Formula & Functional & Interfacial energy [J/m2] \\
\hline
titanium disilicide deposited on SiGe(110) & ML-r²SCAN & 1.5 \\
Y₅Si₃ deposited on gallium phosphide (100) & ML-r²SCAN & -0.9 \\
Nb₂Se₃ deposited on c-BN(001) & ML-r²SCAN & 4.1 \\
ZrOs₂ deposited on O-terminated diamond(100) & ML-r²SCAN & -3.4 \\
erbium antimonide deposited on 3C-SiC(100) & ML-r²SCAN & 2.2 \\
AgZn deposited on beryllium telluride (001) & ML-r²SCAN & 0.6 \\
Ti₂Pd deposited on H-terminated diamond(111) & ML-r²SCAN & 0.8 \\
MgLa on AlGaN2(10-10) & ML-r²SCAN & -0.4 \\
YGa₂ deposited on InGaP₂(110) & ML-r²SCAN & 0.2 \\
Sc3CoC4 on Cd2SeTe(001) & ML-r²SCAN & -0.8 \\
nickel deposited on H-terminated diamond(110) & ML-r²SCAN & 1.6 \\
RuAl on ZnSe(001) & ML-r²SCAN & 1.0 \\